Machine-learning estimates, not calculations

diamond-cubic Si [#227], diffusion of Si-site vanadium via Si vacancies, charge state +2; ML-predicted DFT (r2SCAN); migration barrier: 1.78 eV
SiGe [F-43m], Nb migration by the interstitial mechanism, ordered zinc-blende, charge +1; surrogate hybrid DFT (HSE06); migration barrier: 1.88 eV
zinc-blende ZnSe [#216], S hopping between interstitial positions, charge state 0; surrogate DFT (r2SCAN); migration barrier: 0.68 eV
AlAs [F-43m], Zr migration by the interstitial mechanism, zinc-blende, charge +4; ML-DFT (r2SCAN); migration barrier: 2.14 eV